ML estimates (not calculations)

Crystal; Space group; System; Theory; Median free path of the heat carriers [nm]
Hf3O12Pr4; P-31c; at T = 300 K; ML-DFT-r2SCAN; 28.5